# Surrogate-model predictions for possibly hypothetical materials (not simulated directly)

Crystal  Symmetry  Case  Functional  Remark  Result
Zn$_2$TeS  Cm, monoclinic  Li on the Zn site (Li$_{\mathrm{Zn}}$)  ML-r2SCAN with HSE06 band edges  further charges may be stable  transition level above valence band (0/-1) 0.0 eV
amorphous Mg65Fe35 oxide  -  -  ML-r2SCAN with HSE06's shift  a learned potential made the glass; this method failed a lab check  estimated Tauc gap 4.0 eV
Be(0001)/La-terminated X1 oxyorthosilicate-type La$_2$SiO$_5$(010) interface  -  -  ML-r2SCAN+rVV10 with HSE06 band edges  -  electron barrier 2.6 eV
amorphous B50Al30Si20 oxide  -  -  ML-r2SCAN+rVV10  a learned potential made the glass  density 2.2 g/cm³
NbRh on ZnO(10-10)  -  -  ML-r2SCAN with HSE06 band edges  this method failed a lab check  electron barrier -0.2 eV
Ba$_2$Y$_2$O$_5$ (010)  C2/m, monoclinic  from the bulk band edges  ML-r²SCAN  -  ionization energy 3.7 eV
Na$_3$ZrF$_7$  Cm, monoclinic  -  ML-HSE06  -  electronic permittivity 1.9
GaC$_4$N$_2$H$_4$F$_3$  C2/c, monoclinic  -  ML-r2SCAN and r2SCAN+rVV10  -  electronic permittivity 2.6
Ti3Tc2Ru  Cmmm  (131) surface  ML-r²SCAN  -  work function 4.5 eV
GaAsSb (Sb content 6.25%)/AlGaAs (Al content 62.5%) interface, pseudomorphic on In$_{0.375}$Al$_{0.625}$As(001)  -  -  ML-HSE06 + SOC  this method failed a lab check  hole barrier from the first layer into the second 0.4 eV
Co(0001)/V-terminated A15-type V$_3$Si(001) interface  -  -  ML-r2SCAN+rVV10  this method failed a lab check  work of separation 4.3 J/m²
non-crystalline hafnium silicon oxynitride (Si/(Hf+Si) = 0.27, N/(N+O) = 0.25)  -  -  ML-r2SCAN with HSE06's shift  a learned potential made the glass; this method failed a lab check  estimated Tauc gap 4.1 eV
CaEu$_2$Hf$_3$As$_3$P$_3$  P3m1, trigonal  -  ML-HSE06  -  estimated band gap 0.0 eV
CuTi$_4$(VO$_4$)$_6$  R$\bar{3}$, rhombohedral  -  ML-r2SCAN+U  without LO-TO splitting  highest zone-center phonon 1032 cm⁻¹
non-crystalline La$_{0.4}$Al$_{0.39}$Ta$_{0.19}$Hf$_{0.02}$O$_{1.7}$  -  -  ML-r²SCAN  a learned potential made the glass  static dielectric constant 18
CoLiSiO$_4$ (010)  Cmcm, orthorhombic  from the bulk band edges  ML-r2SCAN+U  -  ionization energy 8.1 eV